Estimated by a model fitted to DFT

ML-r2SCAN+rVV10 gives ruthenium diboride-structured ruthenium diboride (110) with an osmium(0001) overlayer (remark: this method has passed no lab check, and failed one on pairs that react) a work of separation W<sub>sep</sub> of 4.5 J/m^2. ML-r2SCAN+rVV10 gives Im-3m Li(100) on I4/mcm W2B(001) a work of separation W<sub>sep</sub> of 2.3 J/m^2. ML-r2SCAN+rVV10 gives I41/amd Sn(100) on P4/nmm CaHCl(001) (remark: this method failed a lab check: work of separation) a work of separation W<sub>sep</sub> of 0.2 J/m^2. ML-r2SCAN+rVV10 predicts that the tetragonal tungsten disilicide (101)/chalcopyrite-type CuPN<sub>2</sub>(100) interface (remark: this method failed a lab check: work of separation) has a work of separation W<sub>sep</sub> of 2.8 J/m^2. ML-r2SCAN+rVV10 gives the β-WP<sub>2</sub>(010)/tetragonal zinc fluoride (110) interface (remark: this method failed a lab check: work of separation) a work of separation W<sub>sep</sub> of 0.3 J/m^2. ML-r2SCAN+rVV10 gives the monoclinic tantalum diarsenide (10-1)/cubic TbHg(111) interface a work of separation W<sub>sep</sub> of 2.6 J/m^2. ML-r2SCAN+rVV10 gives the cubic iron(111)/hexagonal Hf<sub>5</sub>Si<sub>3</sub>(0001) interface a work of separation W<sub>sep</sub> of 3.9 J/m^2. ML-r2SCAN+rVV10 predicts that the rhombohedral RbHoSe<sub>2</sub>(0001)/α-GaGeTe(0001) interface has a work of separation W<sub>sep</sub> of 0.2 J/m^2. ML-r2SCAN+rVV10 gives P-4m2 Si3Ge(112) [diamond structure (110)] on R-3c LaAlO3(11-20) a work of separation W<sub>sep</sub> of 1.9 J/m^2. ML-r2SCAN+rVV10 gives the hexagonal Nb<sub>2</sub>AlC(0001)/orthorhombic Bi<sub>2</sub>GeO<sub>5</sub>(100) interface (remark: this method failed a lab check: work of separation) a work of separation W<sub>sep</sub> of 4 J/m^2. ML-r2SCAN+rVV10 gives the monoclinic lanthanum disilicate (001)/tetragonal copper zinc germanium selenide (001) interface a work of separation W<sub>sep</sub> of 0.7 J/m^2. ML-r2SCAN+rVV10 gives β-YF3-structured yttrium fluoride (111) with a CuZn(110) overlayer (remark: this method failed a lab check: a work of adhesion's change between two substrates) a work of separation W<sub>sep</sub> of 0.5 J/m^2. ML-r2SCAN+rVV10 predicts that the hexagonal tungsten carbide (10-10)/orthorhombic V<sub>2</sub>MoO<sub>8</sub>(010) interface (remark: this method failed a lab check: work of separation) has a work of separation W<sub>sep</sub> of 1.3 J/m^2. ML-r2SCAN+rVV10 gives P63/mmc Tl(10-11) on Fm-3m Rb2Te(111) (remark: this method failed a lab check: work of separation) a work of separation W<sub>sep</sub> of 0.3 J/m^2. ML-r2SCAN+rVV10 gives the cubic LaPd<sub>3</sub>(110)/cubic lanthanum tristannide (110) interface a work of separation W<sub>sep</sub> of 2.6 J/m^2. ML-r2SCAN+rVV10 predicts that the CsCl-type LiTl(100)/tetragonal Y<sub>2</sub>BiO<sub>2</sub>(001) interface has a work of separation W<sub>sep</sub> of 1.8 J/m^2. ML-r2SCAN+rVV10 gives the D0a TaNi<sub>3</sub>(010)/delafossite PtCoO<sub>2</sub>(11-20) interface a work of separation W<sub>sep</sub> of 3.6 J/m^2. ML-r2SCAN+rVV10 gives the hexagonal LiPd(0001)/orthorhombic SrCaGe(001) interface (remark: this method failed a lab check: work of separation) a work of separation W<sub>sep</sub> of 2 J/m^2. ML-r2SCAN+rVV10 predicts that the hexagonal holmium(0001)/trigonal hafnium ditelluride (0001) interface has a work of separation W<sub>sep</sub> of 1.6 J/m^2. ML-r2SCAN+rVV10 predicts that the cubic LaPt<sub>2</sub>(111)/fcc platinum(100) interface has a work of separation W<sub>sep</sub> of 4.4 J/m^2. ML-r2SCAN+rVV10 gives the hexagonal hafnium diboride (10-11)/rock-salt thorium monoselenide (100) interface a work of separation W<sub>sep</sub> of 2.1 J/m^2. ML-r2SCAN+rVV10 predicts that the hexagonal nickel antimonide (10-11)/WC-type molybdenum phosphide (10-10) interface has a work of separation W<sub>sep</sub> of 2.4 J/m^2. ML-r2SCAN+rVV10 predicts that the monoclinic molybdenum dioxide (010)/hexagonal hafnium diboride (0001) interface has a work of separation W<sub>sep</sub> of 4.3 J/m^2. ML-r2SCAN+rVV10 predicts that the hexagonal molybdenum monocarbide (10-10)/cubic Ta<sub>3</sub>Al<sub>2</sub>C(110) interface has a work of separation W<sub>sep</sub> of 4.4 J/m^2.